hexagonal TiNb2O6(0001) slab (#193) by ML-DFT (r2SCAN) -> surface energy γ 0.98 J/m^2